Rough figures, taken from calculations and perturbed at random

monoclinic ZrO2 (space group P21/c), Al on Zr's site next to Si on Zr's site
functional: approximate HSE06
remark: the host may rearrange around Al_Zr–Si_Zr(+2); the host may rearrange around Al_Zr(+1)
pair binding energy (energy cost of separating the pair) for (Al_Zr-Si_Zr)²⁺ formed from Al_Zr⁺ + Si_Zr⁺: 0.65 eV

HfO2 (space group Pca21), F on O's site next to Zr on Hf's site
functional: approximate HSE06
remark: some electrons of F_O–Zr_Hf(-3) may be the host's own
pair binding energy (energy cost of separating the pair) for (F_O-Zr_Hf)³⁻ formed from F_O⁻ + Zr_Hf⁻ + e⁻: 1.06 eV

GaN, arsenic-silicon pair (As_N–Si_Ga)
functional: approximate HSE06
pair binding energy (energy cost of separating the pair) for neutral pair from neutral constituents: 0.09 eV

Si3N4 (space group P63/m), La migration by the interstitial mechanism, β-phase, charge +3
functional: approximate r2SCAN
migration barrier along [0 0 1]: 0.18 eV

4H-SiC (space group P6₃mc), complex of substitutional vanadium on the silicon site and hydrogen in an interstitial position
functional: approximate HSE06
(+/0) CTL above the VBM: 1.39 eV

corundum Al₂O₃, vacancy-assisted diffusion of substitutional zinc on aluminum sites, -4 charge state
functional: approximate HSE06
remark: The guest and the vacancy have formal charges of one sign, so they may repel, and be kept together only by the definition
migration barrier along [1 2 1̄]: 2.75 eV

β-Ga2O3 (space group C2/m), Mg on Ga's site next to Zn on Ga's site
functional: approximate HSE06
(0/-) CTL above the VBM: 0.66 eV